Estimated by a model fitted to DFT

Crystal	Method	Remark	Ideal work of separation [J/m2]
Cmcm YSi(010) on P63/mmc PtSn(10-10)	ML-predicted r²SCAN+rVV10	-	1.8
Zr(0001) (P6<sub>3</sub>/mmc)/IrGe<sub>4</sub>(0001) (P3<sub>1</sub>21)	ML-predicted r²SCAN+rVV10	-	3.87
TiC(100) (Fm-3m)/ZnCr<sub>2</sub>O<sub>4</sub>(100) (Fd-3m)	ML-predicted r²SCAN+rVV10	this method failed a lab check: work of separation	1.79
CaF2 (111) with a Rb2PtCl6 (111) overlayer	ML-predicted r²SCAN+rVV10	-	0.3
Pr<sub>2</sub>O<sub>3</sub>(110) (Ia-3)/SiGe(110) (F-43m)	ML-predicted r²SCAN+rVV10	-	1.83
MgAg(111) (Pm-3m)/TiB<sub>2</sub>(0001) (P6/mmm)	ML-predicted r²SCAN+rVV10	-	3.24
ZrH<sub>2</sub>(112) (I4/mmm)/Cu<sub>3</sub>PSe<sub>4</sub>(110) (Pmn2<sub>1</sub>)	ML-predicted r²SCAN+rVV10	this method failed a lab check: work of separation	1.46
P63/mmc Hf(0001) on P-3m1 Ba5Nb4O15(0001)	ML-predicted r²SCAN+rVV10	this method failed a lab check: work of separation	1.75